## LuNiSi₄ (Cmmm)
ML-r2SCAN meta-GGA results
formation enthalpy: -0.45 eV per atom

## WCr₂Se₂S₄ (R3m)
ML-HSE06+D3 results
formation enthalpy: -0.76 eV per atom

## TiV₂N₄ (P4̄m2)
ML-r2SCAN meta-GGA results
formation enthalpy: -1.23 eV per atom

## Y₆MgZn (I4/mmm)
ML-r2SCAN meta-GGA results
formation enthalpy: -0.08 eV per atom

## LuScRu₂ (Fm3̄m)
ML-r2SCAN+rVV10 results
formation enthalpy: -0.50 eV per atom

## Ca6Sc3I7Cl14 (P3112)
ML-r2SCAN meta-GGA results
formation enthalpy: -2.30 eV per atom

## Ba24AsP3Rh8 (C2/m)
ML-r2SCAN+rVV10 results
formation enthalpy: -0.44 eV per atom

## MnZr(AsO₄)₂ (I4̄m2)
ML-r2SCAN+U results
formation enthalpy: -2.20 eV per atom

## Cu₃NbS₄ (P4̄3m)
ML-r2SCANh results
formation enthalpy: -0.78 eV per atom

## ZnGaTe (Pnma)
ML-r2SCAN+rVV10 results
formation enthalpy: -0.17 eV per atom

## Ti₂Al₃Ga₉Co₂O₂₄ (R3̄)
ML-r2SCAN meta-GGA results
formation enthalpy: -2.40 eV per atom

## H₃CNO (P2₁3)
ML-r2SCAN+rVV10 results
formation enthalpy: -0.49 eV per atom

## Mn₉RhSe₁₂ (Cm)
ML-r2SCAN+rVV10 results
formation enthalpy: -0.78 eV per atom

## Al2MnIr2CuGa2 (P-4m2)
ML-r2SCAN meta-GGA results
formation enthalpy: -0.53 eV per atom

## C₂₄H₂₁F₂PO₃ (P1)
ML-r2SCAN+rVV10 results
formation enthalpy: -0.22 eV per atom

## Ca₄Pd₂Au₃ (P3̄m1)
ML-r2SCAN meta-GGA results
formation enthalpy: -0.72 eV per atom

## BaReO₃ (Pm3̄m)
ML-HSE06 hybrid DFT results
formation enthalpy: -2.16 eV per atom

## Ta₃Mo₂Rh₄O₁₈ (P3̄m1)
ML-r2SCAN meta-GGA results
formation enthalpy: -2.00 eV per atom

## GeTaWS₇ (P1̄)
ML-r2SCAN+rVV10 results
formation enthalpy: -0.69 eV per atom

## Ba₈CuSi₂ (P4/mmm)
ML-r2SCAN meta-GGA results
formation enthalpy: -0.17 eV per atom

## Zn16OsMo7O32 (P1)
ML-r2SCAN meta-GGA results
formation enthalpy: -1.67 eV per atom

## Hf2ZrTiN4 (P2/m)
ML-r2SCAN meta-GGA results
formation enthalpy: -1.91 eV per atom

## Cs₄Na₃HgSbTe₃ (P4/nmm)
ML-HSE06+D3 results
formation enthalpy: -0.98 eV per atom

## TlZnInF₆ (Imma)
ML-r2SCAN+rVV10 results
formation enthalpy: -2.57 eV per atom